# Neural-network predictions for real and hypothetical materials (not simulated directly)

We ran ML-HSE06 hybrid DFT on the (010) surface plane of ZrTh2O6 (C2/c) (from the bulk band edges) and found that its electron affinity is 1.4 eV.

We ran ML-HSE06 hybrid DFT on the (110) surface plane of Zn2GeO4 (I-42m) (from the bulk band edges) and found that its electron affinity is 5.2 eV.

When the (001) surface plane of CaLa2RaS5 (I4/mcm) (from the bulk band edges) is calculated with ML-HSE06 hybrid DFT, the electron affinity is 3.4 eV.

We ran ML-HSE06 hybrid DFT on the (001) surface plane of Sc2Ba2Se5 (Pnna) (from the bulk band edges) and found that its electron affinity is 3.3 eV.

When the (011) surface plane of Ag2Cs2SiS4 (Fddd) (from the bulk band edges) is calculated with ML-r²SCAN+rVV10, the electron affinity is 1.9 eV.

When the (110) surface of LaP3O9 (C2221) (from the bulk band edges) is calculated with ML-r2SCAN meta-GGA, the electron affinity is 1.1 eV.

When the (110) surface plane of Nowotny–Juza ZnLiN (from the bulk band edges) is calculated with ML-HSE06 hybrid DFT, the electron affinity is 2.3 eV.

We ran ML-HSE06 hybrid DFT on the (001) surface plane of Ba4P2O (I4/mmm) (from the bulk band edges) and found that its electron affinity is 1.9 eV.

We ran ML-HSE06 hybrid DFT on the (100) surface of Ca3HgTe4 (P-43m) (from the bulk band edges) and found that its electron affinity is 4.0 eV.

When the (100) surface plane of tavorite-type FeSO4F (C2/c) (from the bulk band edges) is calculated with ML-r²SCAN+U, the electron affinity is 6.7 eV.

When the (0001) surface plane of Tc2TaCs3F18 (P-3m1) (from the bulk band edges) is calculated with ML-r2SCAN meta-GGA, the electron affinity is 6.1 eV.

We ran ML-r2SCAN meta-GGA on the (10-14) surface plane of TiSrN2 (R-3m) (from the bulk band edges) and found that its electron affinity is 2.4 eV.

We ran ML-r²SCAN+rVV10 on the (102) surface plane of AlKTe2 (I-42d) (from the bulk band edges) and found that its electron affinity is 2.4 eV.

We ran ML-r2SCAN meta-GGA on the (0001) surface of Cr4Ag4PdPtO16 (R-3) (from the bulk band edges) and found that its electron affinity is 5.0 eV.

When the (11-20) surface of CaAs2O6 (P-31m) (from the bulk band edges) is calculated with ML-HSE06 hybrid DFT, the electron affinity is 3.5 eV.

We ran ML-r²SCAN+rVV10 on the (021) surface plane of ZrHgAg2Te2Se2 (C2) (from the bulk band edges) and found that its electron affinity is 4.5 eV.

We ran ML-r²SCAN+U on the (010) surface plane of PtNiY2O6 (P21/c) (from the bulk band edges) and found that its electron affinity is 3.7 eV.

When the (10-10) surface plane of MgSe (P63/mmc) (from the bulk band edges) is calculated with ML-r2SCAN meta-GGA, the electron affinity is 3.5 eV.

When the (0001) surface of MgSb4Se7 (P-3m1) (from the bulk band edges) is calculated with ML-HSE06 hybrid DFT, the electron affinity is 4.8 eV.

When the (101) surface plane of V2Ba2O7 (Pnma) (from the bulk band edges) is calculated with ML-HSE06 hybrid DFT, the electron affinity is 2.0 eV.

When the (110) surface plane of In2MgGeAs4 (I-42m) (from the bulk band edges) is calculated with ML-HSE06 hybrid DFT, the electron affinity is 4.4 eV.

When the (111) surface plane of Lu2BaO4 (Fd-3m) (from the bulk band edges) is calculated with ML-HSE06 hybrid DFT, the electron affinity is -1.4 eV.

When the (010) surface plane of C4H14SrN8O6 (P-1) (from the bulk band edges) is calculated with ML-HSE06 hybrid DFT, the electron affinity is 1.0 eV.

When the (100) surface plane of ordered PGaTe0.5S1.5 (C2) (from the bulk band edges) is calculated with ML-r2SCAN meta-GGA, the electron affinity is 4.2 eV.